Machine-learning estimates for real and hypothetical materials (not first-principles results).

Within ML-r2SCAN+rVV10, the SrAl₂Te₄ bilayer (remark: this method failed a lab check) is found to have a separation energy per unit area of 0.247 J/m².

Within ML-r2SCAN+U, the (0 2 1) facet of Sr₂Zr₃O₈ [#12] (from the bulk band edges) is found to have a VBM depth below vacuum of 6.52 eV.

orthorhombic Sn₂S₃(001) covered by tetragonal W₂B(101) was studied in ML-r2SCAN+rVV10 with HSE06 band edges (remark: this method failed a lab check), where its n-type SBH equals 0.64 eV.

ordered SrHf₀.₅Zr₀.₅O₃ [#225] was studied in ML-r2SCAN, quasi-harmonic to first order, where its direction-averaged linear expansion coefficient α_L(300 K) computed with the r2SCAN functional equals 6.9 ppm/°C.

NaAlSeS [#164] was studied in ML-r2SCAN+rVV10, where its CBM effective mass equals 0.34 m_e.

CaCo [#63] was studied in ML-PBEsol with spin–orbit coupling, where its electron-phonon resistivity at 300 K equals 33.8 μΩ cm.

FeTeBr₃OF₄ [#8] was studied in ML-r2SCAN+rVV10, where its formation energy from the elements equals -1.48 eV/atom.

N₁₉H₁₆S₃ [#2] was studied in ML-r2SCAN+rVV10, where its predicted band gap equals 1.68 eV.